Tl$_2$HfCs$_4$PoO$_7$ (P2$_1$/c, #14) was studied in ML-r2SCAN+rVV10, where its predicted band gap equals 2.01 eV. Al$_3$Ga$_4$Y$_2$ (Cmce, #64) was studied in ML-DFT (PBEsol), where its predicted band gap equals 0.00 eV.